Machine-learning estimates, not calculations

ML-estimated r2SCAN+rVV10 predicts that a cubic Mo3Si (110)/cubic ZrRh3 (110) stack has a work per unit area to separate the interface into two free surfaces of 5.65 J/m².

ML-estimated r2SCAN+rVV10 predicts that a cation-ordered rock-salt Li3NbO4 (110)/tetragonal CuInSe2 (110) stack has a work per unit area to separate the interface into two free surfaces of 0.66 J/m².

ML-estimated r2SCAN+rVV10 predicts that Pm-3m FeRh(111) on Pm-3m FeNi3(111) has a work per unit area to separate the interface into two free surfaces of 4.24 J/m².

ML-estimated r2SCAN+rVV10 gives the interface between Fe (110) and MoB (110) (α-MoB structure) (remark: this method has passed no lab check, and failed one on pairs that react) a reversible work per unit area to separate the interface into two free surfaces of 4.38 J/m².